Estimates for ideal, clean interfaces

[estimated r2SCAN+rVV10] I4/mmm Y2BiO2(101) on P4/nmm HfSiS(001): interfacial work of separation = 0.73 J/m^2
[estimated r2SCAN+rVV10] Sb2Te(0001)/Ta(110): interfacial work of separation = 2.46 J/m^2
[estimated r2SCAN+rVV10] Co2Al9(101)/cubic TaN(100): interfacial work of separation = 2.44 J/m^2
[estimated r2SCAN+rVV10] YB6(111)/SrAg5(0001): interfacial work of separation = 1.61 J/m^2
[estimated r2SCAN+rVV10] CdP2(100)/trigonal Pr2O3(01-11): interfacial work of separation = 0.75 J/m^2
[estimated r2SCAN+rVV10] CoPt(100)/Pt2Ge(10-11): interfacial work of separation = 3.63 J/m^2
[estimated r2SCAN+rVV10] Cmc21 Cs2Se3(110) on R-3m KLaTe2(0001): interfacial work of separation = 0.39 J/m^2
[estimated r2SCAN+rVV10] TiSe(10-10)/TaC(100): interfacial work of separation = 0.98 J/m^2
[estimated r2SCAN+rVV10] ThSe(100)/orthorhombic SrZrO3(010) (remark: this method failed a lab check: work of separation): interfacial work of separation = 1.53 J/m^2
[estimated r2SCAN+rVV10] NbSb2(10-1)/cubic C(110) (remark: this method failed a lab check: work of separation): interfacial work of separation = 2.07 J/m^2
[estimated r2SCAN+rVV10] PtSn2(110)/TiSe2(0001): interfacial work of separation = 0.53 J/m^2
[estimated r2SCAN+rVV10] ZrNi3(10-10)/Ca(111): interfacial work of separation = 2.59 J/m^2
[estimated r2SCAN+rVV10] NbB2(10-11)/Ni3Ge(110): interfacial work of separation = 4.34 J/m^2
[estimated r2SCAN+rVV10] NbTe2(10-1)/monoclinic MoO2(10-1): interfacial work of separation = 0.37 J/m^2
[estimated r2SCAN+rVV10] ScPt3(100)/AgCu2PS4(010) (remark: this method failed a lab check: work of separation): interfacial work of separation = 1.82 J/m^2
[estimated r2SCAN+rVV10] Sr3SiO(010)/InNbO4(010): interfacial work of separation = 1.51 J/m^2